Estimates, from a fitted model

# ML-estimated lattice constant a [nm]; ML-estimated θ_D [K]
ErCr6Si6 (P6/mmm, #191): 0.572 643
Rb2CeSi3O9 (P63/m): 0.81 411
RbZnAs2 (I4/mmm, #139): 0.459 219
Ba2AsI (R-3m, #166): 0.482 165
CsGa (P-43n, #218): 0.78 131
TlYO3 (R-3, #148): 0.70 347
Ba2MnNO3 (P4/nmm, #129): 0.460 294
Y5Si0.56Ge2.44 (P63/mcm, #193): 0.88 327
YCdAgP2 (P-3m1): 0.417 280
Cd1.9Zn0.1GeO4 (Fd-3m): 1.00 382
AuPbRh (P-62m): 0.69 175
HNa2TbP2O8 (P-3m1, #164): 0.77 436
Rb2WF6 (P42212): 0.66 217
AsCdLi2 (Fm-3m): 0.65 290
Co3Nb (I4/mmm, #139): 0.365 470
Fe0.225Co0.025Mn0.25Cd0.25In0.17PSe3 (R-3, #148): 0.85 193
SrFe2Se4 (I4/m, #87): 0.79 194
Y3Se4 (I-43d, #220): 0.85 259
Co0.6Fe1.29Ni0.99Pd0.12P (I-4, #82): 0.89 400
Ba6Sr9Tl5Pb6O29 (P4/mmm, #123): 0.550 265
CeO8SiAu4 (P4/mmm, #123): 0.77 267
Cs3ErBr6 (Fm-3m, #225): 1.20 116
HoNbZn2O6 (Fm-3m): 0.63 443
B0.81Ga0.19As (P-43m, #215): 0.511 559
Sb5Pt3 (P-4n2, #118): 0.64 244
PdCo5Os4 (P4/mmm, #123): 0.266 417
Cs4Ge2Au7 (R-3m, #166): 0.76 114
Ca0.29Sr0.71SnF4 (P4/nmm, #129): 0.493 261
K2CdFeC6O6 (Fm-3m, #225): 0.92 344
Pr5Nd (P6/mmm, #191): 0.443 153
Br4I4Ti3 (P-3m1, #164): 0.520 132
Cs0.6Rb2.4H5Pt (P4/mbm, #127): 0.90 172